Predictions of a model fitted to DFT for known or invented materials.

Within ML-r²SCAN, the (10-1) surface plane of VSi2O6 (C2) is found to have a specific surface energy of 0.92 J/m2.